Estimated by a model fitted to DFT

4H-SiC (space group P63mc), P at a site normally held by Si paired with an extra Mn atom between lattice sites at nearest-neighbour distance
functional: ML-estimated HSE06
remark: shallow levels aren't counted
+3/+2 thermodynamic level below the CBM: 2.73 eV